Predictions of a model fitted to DFT for materials that may not exist.

[ML-r2SCAN with HSE06 band edges] Sc5Si3/AlP(110) (remark: this method failed a lab check): electron barrier = 0.4 eV
[ML-r2SCAN with HSE06 band edges] Ag3Sn/3C-SiC(110) (remark: this method failed a lab check): electron barrier = 0.6 eV
[ML-r2SCAN with HSE06 band edges] YTe/Ge(100) (remark: this method failed a lab check): electron barrier = 0.4 eV
[ML-r2SCAN with HSE06 band edges] Ni3Sb/Ge(111) (remark: this method failed a lab check): electron barrier = 0.6 eV